* Pb3Se2S [Cmcm, #63]: ML-r²SCAN+rVV10 electron band mass 0.19 m_0
* Zr4O5N2 [Cm, #8]: ML-r²SCAN, without spin-orbit coupling, over all directions electron band mass 1.4 m_0
* TiGe2O6 [Pmn21, #31]: ML-r2SCAN electron band mass 1.2 m_0
* C5H12CuN2O4 [P-1, #2]: ML-r²SCAN+rVV10 electron band mass 32 m_0
* BaZnMnF6 [P312, #149]: ML-r²SCAN+U electron band mass 0.5 m_0
* BaRuI6 [C2/c, #15]: ML-r²SCAN+rVV10 electron band mass 5 m_0
* RhSCl [P63mc, #186]: ML-r2SCAN electron band mass 1.1 m_0
* TlPbYBr6 [P-31c, #163]: ML-r²SCAN+rVV10 electron band mass 1.6 m_0
* RbKGaF5 [Cmcm, #63]: ML-r²SCAN+rVV10 electron band mass 0.6 m_0
* CaGe4Ru3O15 [P-1, #2]: ML-r2SCAN electron band mass 6 m_0
* Ba8P5I [I-4, #82]: ML-r²SCAN+rVV10 electron band mass 0.7 m_0
* Mn2Ge3O8 [C2/m, #12]: ML-r2SCAN electron band mass 0.3 m_0
* C13H12ClNO3S [P-1, #2]: ML-r²SCAN+rVV10 electron band mass 8 m_0
* Sr3P4 [Fdd2, #43]: ML-r²SCAN+rVV10 electron band mass 0.7 m_0
* YMg3AsP2 [P63mc, #186]: ML-r²SCAN+rVV10 electron band mass 0.5 m_0
* Ba4As2Te [Fd-3m, #227]: ML-r²SCAN+rVV10 electron band mass 0.4 m_0
* RbMgAuS2 [Cmme, #67]: ML-r²SCAN+rVV10 electron band mass 0.4 m_0
* ZrSe6Br6 [Pbcm, #57]: ML-r²SCAN+rVV10 electron band mass 2.2 m_0
* NiAs2O7 [P-1, #2]: ML-r²SCAN+U electron band mass 3 m_0
* Si4C4HCl [P42/m]: ML-r2SCAN electron band mass 0.6 m_0
* AgGe2AsS6 [C2/c, #15]: ML-r2SCAN electron band mass 0.8 m_0
* Mg27Be8SnTe36 [P-4m2, #115]: ML-r²SCAN, without spin-orbit coupling, over all directions electron band mass 0.7 m_0
* Cs3Pb2F7 [I4/mmm, #139]: ML-r2SCAN electron band mass 0.6 m_0
* Mn7Sn7P2O24 [Cm, #8]: ML-HSE06 electron band mass 0.4 m_0